{"compound": "Cs2LiScI6", "space_group": "#164", "method": "ML-r2SCAN and r2SCAN+rVV10", "refractive index": 1.94}
{"compound": "Cr3O2F4", "space_group": "#136", "method": "ML-hybrid DFT (HSE06)", "refractive index": 1.77}
{"compound": "La3Bi5O12", "space_group": "#1", "method": "ML-DFT (r2SCAN)", "refractive index": 2.20}
{"compound": "Cu2CdGeSe2S2", "space_group": "#5", "method": "ML-hybrid DFT (HSE06)", "refractive index": 2.75}
{"compound": "EuHgLaS4", "space_group": "Ama2", "method": "ML-PBEsol+U", "refractive index": 2.91}
{"compound": "LaMn2VCl7F5", "space_group": "#12", "method": "ML-hybrid DFT (HSE06)", "refractive index": 1.81}
{"compound": "La2TmTlS5", "space_group": "#81", "method": "ML-r2SCANh, of the electrons alone, at long wavelengths", "refractive index": 2.63}
{"compound": "Ba2NiTeO6", "space_group": "R-3m", "method": "ML-hybrid DFT (HSE06)", "refractive index": 1.96}
{"compound": "NaSrAs", "space_group": "#189", "method": "ML-hybrid DFT (HSE06)", "refractive index": 2.67}
{"compound": "Cd3CrO6", "space_group": "#148", "method": "ML-r2SCAN+U and HSE06", "refractive index": 2.50}
{"compound": "Zn2CuSnO4", "space_group": "#31", "method": "ML-DFT (r2SCAN)", "refractive index": 2.48}
{"compound": "NaV3O8", "space_group": "#11", "method": "ML-hybrid DFT (HSE06)", "refractive index": 2.05}
{"compound": "K4Al3Si3O12Cl", "space_group": "P-43n", "method": "ML-DFT (r2SCAN)", "refractive index": 1.496}
{"compound": "Sc3GaO6", "space_group": "#2", "method": "ML-hybrid DFT (HSE06)", "refractive index": 1.97}
{"compound": "Sr3TeS2", "space_group": "#71", "method": "ML-hybrid DFT (HSE06)", "refractive index": 2.15}
{"compound": "Ca3SeTe2", "space_group": "#164", "method": "ML-r2SCAN and r2SCAN+rVV10", "refractive index": 2.37}
{"compound": "Sr8MgMn15Sb16", "space_group": "#8", "method": "ML-HSEsol, of the electrons alone, at long wavelengths", "refractive index": 3.26}
{"compound": "HgZnS2", "space_group": "#122", "method": "ML-DFT (r2SCAN)", "refractive index": 2.65}
{"compound": "Sr3CdHf4O12", "space_group": "#6", "method": "ML-hybrid DFT (HSE06)", "refractive index": 2.00}
{"compound": "Hf3SeS5", "space_group": "#31", "method": "ML-r2SCAN, of the electrons alone, at long wavelengths", "refractive index": 2.81}
{"compound": "alpha-MgSO4", "method": "ML-DFT (r2SCAN)", "refractive index": 1.580}
{"compound": "MgGa2Sb2Te8", "space_group": "#2", "method": "ML-r2SCAN, of the electrons alone, at long wavelengths", "refractive index": 3.53}
{"compound": "KCd2Br5", "space_group": "#11", "method": "ML-r2SCAN and r2SCAN+rVV10", "refractive index": 1.87}
{"compound": "Ba2CaTe3", "space_group": "#164", "method": "ML-hybrid DFT (HSE06)", "refractive index": 2.34}